Calculated results with some random noise added

- wurtzite ZnO, one Li atom in place of a host Zn atom as a nearest neighbour of N on the O sublattice: approximate HSE06 (remark: the host may rearrange around Li_Zn–N_O(+2)) ε(+2/-1) above the valence band maximum 0.96 eV
- c-Si, interstitial carbon beside a Ge_Si substitution: approximate HSE06 thermodynamic +1/0 level above the valence band 0.34 eV
- wurtzite GaN in P63mc, substitutional S on the N site adjacent to substitutional Mn on the Ga site: approximate HSE06 transition level above valence band (+1/0) 1.52 eV
- monoclinic Ga2O3, Zr_Ga substitution beside substitutional Cl on the O sublattice: approximate HSE06 (remark: the host may rearrange around Cl_O–Zr_Ga(0); at or just beyond a band edge in HSE06) transition level above valence band (+2/0) 4.3 eV
- α-quartz SiO2, nearest-neighbor pair of phosphorus in place of one silicon atom and a carbon atom occupying an oxygen site: approximate HSE06 (remark: the host may rearrange around C_O–P_Si(+3); C_O–P_Si(+3) may not be converged) energy of the +3/+1 transition above the valence band top 1.38 eV
- diamond, complex of substitutional N on the C sublattice and a C vacancy: approximate HSE06 transition level above valence band (0/-1) 2.79 eV
- rutile SnO2, In on the Sn site paired with Sb in place of one Sn atom: approximate HSE06 ε(+1/0) above the valence band maximum 0.36 eV
- Hf0.5Zr0.5O2 in hafnia's polar orthorhombic form, with Hf and Zr in alternate (001) planes, substitutional C on the O site and substitutional Si on the Hf site on neighbouring sites: approximate HSE06 (remark: the host may rearrange around C_O–Si_Hf(+6); C_O–Si_Hf(+6) may not be converged) ε(+6/+4) − E_V 2.1 eV
- 2H-WSe2, Cl_Se-Re_W complex: approximate HSE06 transition level above valence band (+2/+1) -0.02 eV
- hexagonal La2O3, complex of the oxygen vacancy and a vacant oxygen site: approximate HSE06 ε(-3/-4) referenced to the valence band edge 4.87 eV
- wurtzite AlN, one N atom in an interstitial position adjacent to substitutional Y on the Al site: approximate HSE06 transition level above valence band (0/-1) 2.2 eV
- polar orthorhombic HfO2, nearest-neighbor pair of an extra, interstitial O atom and F replacing an O atom: approximate HSE06 (remark: the host may rearrange around F_O–O_i(+1); F_O–O_i(-1) has rearranged away from the named sites) energy of the +1/-1 transition above the valence band top 1.78 eV
- monoclinic ZrO2 in P21/c, Sr on the Zr sublattice directly beside the Cl-on-O substitution: approximate HSE06 thermodynamic +4/+3 level above the valence band 0.14 eV
- β-Si3N4, phosphorus substituting for silicon beside boron in place of one silicon atom: approximate HSE06 0/-2 level, VBM-referenced 4.47 eV
- rhombohedral LaAlO3, empty O lattice site and Mg occupying one Al site on neighbouring sites: approximate HSE06 transition level above valence band (+1/0) 3.28 eV
- bixbyite Y2O3, nearest-neighbor pair of substitutional N on the O sublattice and a Ca atom occupying an Y site: approximate HSE06 +2/+1 level relative to the VBM 2.28 eV
- bixbyite In2O3, W_In substitution beside carbon substituting for oxygen: approximate HSE06 (remark: the host may rearrange around C_O–W_In(+8); C_O–W_In(+8) may not be converged; C_O–W_In(+7) has rearranged away from the named sites; the host may rearrange around C_O–W_In(+7); C_O–W_In(+7) may not be converged; a level of C_O–W_In may be missing) +8/+7 level, VBM-referenced 0.65 eV
- crystalline InGaZnO4, with Ga and Zn ordered in rows, interstitial H next to N on the O sublattice: approximate HSE06 (remark: N_O–H_i(+5) may not be converged) transition level above valence band (+5/0) 0.35 eV
- 4H-SiC, complex of the B-on-Si substitution and a single B atom replacing Si at nearest-neighbour separation: approximate HSE06 (remark: the host may rearrange around B_Si–B_Si(+2); at or just beyond a band edge in HSE06) transition level above valence band (+2/0) -0.14 eV
- rock-salt MgO, nearest-neighbour configuration of Na occupying one Mg site and substitutional B on the Mg site: approximate HSE06 transition level above valence band (+1/0) 0.5 eV
- ZB GaAs, Ga_As substitutional defect and Mg occupying one Ga site on neighbouring sites: approximate HSE06 transition level above valence band (0/-1) 0.07 eV